titanium nitride (001) on beryllium aluminate (101) | ML-r2SCAN+rVV10 (remark: this method failed a lab check) | ideal work of separation (W_sep): 1.32 J m⁻²
trigonal Sc4Zn3In14Sn3N24 (space group P3, trigonal) | ML-DFT-r2SCAN | bulk modulus K: 142 GPa
tetragonal Zr4RhCu intermetallic (space group I422, tetragonal) | ML-DFT-r2SCAN | formation enthalpy: -0.34 eV/atom
indium phosphide/Si1−xGex (x = 0.53125) heterojunction, coherently strained to (001)-oriented Si | ML-HSE06 with spin–orbit coupling (remark: this method failed a lab check) | Ev(InP) - Ev(Si0.46875Ge0.53125): -0.32 eV
CaZrO3 (space group Pnma), (010) surface | ML-DFT-r2SCAN | ΔE_S* (r2SCAN): -0.07 eV
a-SnLuHfON (19.3 at.% Sn, 12.1 at.% Lu, 8.8 at.% Hf, 30.5 at.% O and 29.3 at.% N) | ML-r2SCAN with HSE06's shift (remark: a learned potential made the glass; this method failed a lab check) | predicted Tauc gap energy ET: 2.52 eV
As solute in Cu at 450 K | ML-DFT-r2SCAN | GB segregation free energy: -0.63 eV
monoclinic U3Rh2Fe intermetallic (space group C2/m, monoclinic) | ML-DFT-r2SCAN | plasma frequency: 2.34 eV
4H-SiC covered by amorphous Hf0.9Ba0.1O1.16N0.5 | ML-r2SCAN with hybrid band edges (remark: a learned potential made the glass; this method failed a lab check) | electron barrier height: 0.24 eV
hexagonal Si3As2 (space group P6_3/mmc, hexagonal), (10-12) surface plane | ML-RPBE | DFT-RPBE CO adsorption energy: -0.52 eV
ZnSe0.9375Te0.0625/In0.5Al0.5As on GaAs(001) | ML-HSE06 with spin–orbit coupling (remark: this method failed a lab check) | Ec(In0.5Al0.5As) - Ec(ZnSe0.9375Te0.0625): 0.02 eV
orthorhombic KZnInSbP (space group Pnma, orthorhombic), (011) surface plane | ML-r2SCAN+rVV10 | IP: 3.52 eV
hexagonal Pm (0001) deposited on cubic boron phosphide (110) | ML-r2SCAN+rVV10 (remark: this method failed a lab check) | separation work: 2.87 J m⁻²
orthorhombic BaScHfAsSe3 (space group Pnma, orthorhombic), (100) surface plane | ML-r2SCAN+rVV10 | IP: 4.32 eV
rhombohedral actinium nickel oxide AcNiO3 (space group R-3c, rhombohedral), (10-14) surface plane | ML-DFT-r2SCAN | surface energy: 1.34 J m⁻²
a-S-Te-La (30 at.% Te and 27 at.% La, balance S) | ML-r2SCAN+rVV10 (remark: a learned potential made the glass) | ΔE_form: -1.19 eV/atom
Ag2CuMnS4 (space group I-4) | ML-DFT-HSE06 | predicted band gap: 0.00 eV
orthorhombic Ca2Si3SnAs4 (space group Ima2, orthorhombic), 300 K | ML-r2SCAN+rVV10 | monoisotopic lattice thermal conductivity: 1.39 W/mK
Si2N2Te (space group P-3m1) | ML-DFT-HSE06 | predicted band gap: 0.19 eV
cubic BaMoO3 (100)/cubic barium zirconate (100), coincidence cell 2 | ML-r2SCAN+rVV10 with HSE06 band edges (remark: this method failed a lab check) | n-SBH: 1.04 eV
tetragonal Pt3Au2Bi intermetallic (space group P4/mmm, tetragonal), (113) surface plane | ML-RPBE | DFT-RPBE OH adsorption energy: 0.84 eV
trigonal Ga2Sb2Te5 (space group P-3m1, trigonal), (0001) surface plane | ML-rev-vdW-DF2 | surface energy: 0.15 J m⁻²
orthorhombic LaPd4Zn intermetallic (space group Cmmm, orthorhombic), (010) surface plane | ML-DFT-r2SCAN | surface energy: 1.33 J m⁻²
TiFe2B4 (space group Immm), (112) surface | ML-RPBE | Ead of N using RPBE: -0.63 eV